Values estimated by a neural network for real and hypothetical materials (not first-principles results):

Q: What does ML-r2SCAN meta-GGA give for Sr6Y2Al6RuAu3 in P-6m2?
A: The compression modulus is 45.6 GPa.

Task: estimate the ML-r2SCAN meta-GGA result for the β-Ga$_2$O$_3$ ($\bar{2}$01)–Ti$_2$Ga$_3$ interface.
Answer: interface energy per unit area -0.28 J/m²

Q: What does ML-r2SCAN with HSE06's shift give for non-crystalline tellurium-sulfur (64 at.% Te and 36 at.% S) (remark: a learned potential made the glass; this method failed a lab check)?
A: The predicted Tauc bandgap E$_g$ is 0.59 eV.

Task: estimate the ML-r2SCAN meta-GGA result for Al$_2$Zn$_2$Ga$_4$O$_{11}$ in C2/m.
Answer: ε$_{inf}$ 3.58

Q: What does ML-r2SCAN meta-GGA give for SHf$_{36}$Sn$_{18}$P$_{17}$ in P$\bar{3}$m1?
A: The predicted band gap is 0.00 eV.

Task: estimate the ML-r2SCAN+rVV10 result for R-3m CdCN2(01-12) on F-43m BN(110) (remark: this method failed a lab check).
Answer: work of separation 1.00 J/m²

Q: What does an ML model of a dielectric-dependent hybrid + spin-orbit coupling give for the lead titanate/lanthanum aluminate interface on NdGaO$_3$(001) (remark: this method failed a lab check)?
A: The CBO (LaAlO$_3$ relative to PbTiO$_3$) is 1.98 eV.

Q: What does ML-RPBE give for the (010) surface of Ti11Co4In9 in Cmmm?
A: The ΔE_H (RPBE) is -0.75 eV.

Task: estimate the ML-r2SCAN meta-GGA result for Cu$_4$CoGe$_2$S$_7$ in C2 (at T = 300 K).
Answer: monoisotopic lattice thermal conductivity 8.1 W/(m·K)

Task: estimate the ML-r2SCAN meta-GGA result for the (010) facet of SrP$_{10}$ in Cmc2$_1$ (from the bulk band edges).
Answer: valence band maximum below the vacuum level 4.51 eV

Q: What does ML-r2SCAN+rVV10 give for amorphous Al47Zn42B11 oxide (remark: a learned potential made the glass)?
A: The Young's modulus E is 107 GPa.

Q: What does ML-r2SCAN+U give for Rb$_2$Sn(H$_2$As$_2$O$_7$)$_2$·2H$_2$O in P$\bar{1}$?
A: The G-modulus is 13.4 GPa.

Q: What does ML-HSE06 hybrid DFT give for Ba$_3$Sr$_2$Ir in C2/c?
A: The predicted band gap is 0.00 eV.

Task: estimate the ML-r2SCAN on a learned potential's paths result for Cd migration by the vacancy mechanism in Cd5(BiO3)3F in Cm (charge: 2, path: the easiest).
Answer: migration energy ΔE$_m$ 1.00 eV

Q: What does ML-r2SCAN+rVV10 give for the (110) facet of ZrAgOs$_2$ in Fm$\bar{3}$m?
A: The work function φ is 4.44 eV.

Task: estimate the ML-r2SCAN meta-GGA result for the (100) facet of Dy$_3$Pd$_3$Ge$_8$ in Immm.
Answer: surface energy σ 1.00 J/m²